Estimates, from a fitted model

compound | ML-estimated energy gap [eV]
Ge2I5 | 2.53
Bi0.94Sn0.06Se0.94Te0.06 | 0.39
Rb4Sn3I10Br6 | 1.80
CsCd2Cl5 | 4.81
SiTeS | 2.27
Rb2Pb3C3O9F2 | 4.28
Na1.4Li0.6Te | 2.87
SnH7C3ClO5F | 4.63
NaTiCu3Te4 | 1.30
Nd4Ti(SeO)4 | 0.41
Y2CMoO8 (I-4) | 3.81
Ce(NdS2)3 | 1.55
Na2SeS4 (Pnma) | 2.22
BeP2Si | 2.02
Ir0.05Ru0.95S2 | 1.36
Sr3N2 | 0.99
K2TeSe4 | 1.65
H6AuCBr4N3 | 2.08
As0.2Sb0.8S | 1.30
Ba0.95Sn0.05Fe2Se4 | 0.59
Hg0.6Li2Se4SiZn0.4 (Pc) | 2.29
RbDyCdTe3 | 1.77
K2SeBr5.76Cl0.24 | 2.06
TaTi2AgO7 | 2.85